Estimates from a network trained on simulations for materials that may not exist (not calculations):

Ag2CdO2 (R-3m)
functional: ML-r2SCAN+U
Debye temperature ΘD based on the mean phonon frequency ⟨ω⟩: 389 K